Output of a DFT surrogate for possibly hypothetical materials.

- Ru2CaNP in Cmcm: ML-r2SCAN predicted band-gap energy 0.00 eV
- Pt3Ta in Pmmn, (001)-oriented surface: ML-r2SCAN+rVV10 vacuum work function 5.30 eV
- film of Sc5Si3 on AlGaN2 (10-10): ML-r2SCAN interfacial energy per unit area (γ_int) -0.23 J/m²
- CaGeS2 in Pm: ML-r2SCAN high-frequency dielectric constant ε∞ (r2SCAN) 9.8
- Cu4Y in I4/m: ML-r2SCAN formation energy from the elements -0.09 eV/atom
- LaCuOS in P4/nmm, neutral S vacancy, S-rich: ML-r2SCAN defect formation enthalpy ΔHf 3.06 eV
- amorphous HfTiTaOx (Hf:Ti:Ta = 40:36:24): ML-r2SCAN with HSE06's shift (remark: a learned potential made the glass; this method failed a lab check) predicted optical gap E_opt from Tauc extrapolation 4.30 eV
- La(001) on La-ended La2SiO5(010) (X1 oxyorthosilicate structure): ML-r2SCAN+rVV10 (remark: this method failed a lab check) interface separation energy 1.30 J/m²
- single-layer MoTe2 supported on Ni (111): ML-r2SCAN+rVV10 unrelaxed work of adhesion 1.37 J/m²
- Ga0.8125Al0.1875P/Al0.5In0.5P heterostructure, (001) orientation, at the in-plane lattice constant of Al0.3125Ga0.6875P: ML-HSE06 with spin–orbit coupling (remark: this method failed a lab check) barrier height for electrons going from the first layer to the second layer -0.33 eV
- RbCeGeS4 in P21/m, (001) surface: ML-r2SCAN+rVV10 IP 2.73 eV
- amorphous Si86Al9La5 oxynitride with 35% N: an ML model of a learned potential mass density (ρ) 2.86 g/cm^3
- ordered Hg0.8Cd0.2Te in I-4, (101)-oriented surface: ML-r2SCAN+rVV10 vacuum work function 4.93 eV
- trigonal BaSb2O6 (10-12)/ferroelectric orthorhombic ZrO2 (100) heterojunction: ML-r2SCAN+rVV10 with HSE06 band edges barrier height for holes going from the film to the substrate -0.62 eV
- AlO4N in I-4: ML-HSE06 predicted band-gap energy 5.56 eV
- film of VNi2 on O-terminated diamond (001): ML-r2SCAN with HSE06 band edges (remark: this method failed a lab check) Schottky barrier to the conduction band 3.07 eV